Approximate values: calculated results with some random noise added.

For crystalline Hf3NbN4 on amorphous Al2O3 with 2 O/nm² between them (remark: a learned potential made the glass; doubtful), the approximate r²SCAN with HSE06 band edges hole injection barrier is about 4.19 eV.
For reference, the approximate r²SCAN (VASP, relaxed) E_seg relative to the bulk for B for Si in plane 3 (site 1, with 4 Si as neighbours) at a contact of amorphous Zr0.50Si0.50 on Si, sample 4 is about -0.88 eV.
Approximate r²SCAN puts the upper bound to the energy barrier for migration in three dimensions for Mg interstitial migration in AlN (P6_3mc, no. 186, wurtzite, 2+ charge state) at about 2.19 eV.
For Fm-3m CrN(100) on P42/mnm GeO2(110), we find the approximate r²SCAN+rVV10 with HSE06 band edges hole barrier from CrN into GeO2 to be 2.61 eV.
For Ta substituting for Hf complexed with La substituting for Hf in m-HfO2, the approximate HSE binding energy of the complex (neutral pair from neutral constituents, energy released on pairing) is about 4.7 eV.
For trigonal La2O2S (01-11) on a rhombohedral RbDyS2 (10-11) substrate (remark: 4f levels left out), approximate r²SCAN+rVV10 with HSE06 band edges gives the hole barrier from La2O2S into RbDyS2 as about -0.4 eV.
